Surrogate-model predictions

crystal & functional & remark & work of separation [J/m2] \\
\hline
hexagonal Si$_3$N$_4$(10-10) grown on rhombohedral La$_2$GeI$_2$(0001) & ML-r2SCAN+rVV10 & - & 0.28 \\
Tl(0001) on RuO2(100) (rutile structure) & ML-r2SCAN+rVV10 & this method has passed no lab check, and failed one on pairs that react & 1.15 \\
face-centered cubic Pt(111) grown on tetragonal CoSn$_2$(101) & ML-r2SCAN+rVV10 & - & 3.1 \\
rhombohedral Y$_2$C(0001) grown on tetragonal FePt(101) & ML-r2SCAN+rVV10 & - & 3.48 \\
Cu(111) on ZnO(10−10) (wurtzite structure) & ML-r2SCAN+rVV10 & this method failed a lab check: a work of adhesion's change between two substrates & 1.6 \\
Bi(0001) on a LiCl(110) (rock salt type) substrate & ML-r2SCAN+rVV10 & this method failed a lab check: a work of adhesion's change between two substrates & 0.21 \\
D88 Ti$_5$Si$_3$(10-10) grown on rhombohedral GeTe(11-20) & ML-r2SCAN+rVV10 & this method failed a lab check: work of separation & 2.58 \\
R-3m Bi(0001) on I4/mcm CuAl2(101) & ML-r2SCAN+rVV10 & - & 0.76 \\